Machine-learning estimates for real and hypothetical materials:

[ML-r²SCAN] Ba3CoAs2 in R-3m, (01-12) surface: specific surface energy = 0.4 J/m²
[ML-r²SCAN] lithium metaniobate (LiNbO3) in P2_1/c, monoclinic, (100) face: specific surface energy = 0.7 J/m²
[ML-r2SCAN+rVV10] HfZrTa2Ga2C2 in P-6m2, hexagonal, (10-11) face: specific surface energy = 2.5 J/m²
[ML-r2SCAN+U+rVV10] CaCuO2 in Cmcm, (001) surface: specific surface energy = 1.1 J/m²